Machine-learning estimates, not calculations

[estimated r²SCAN+rVV10] cubic aluminum(100) on a rhombohedral CuRhO2(01-12) substrate (remark: this method failed a lab check: work of separation): work of separation = 2.8 J/m²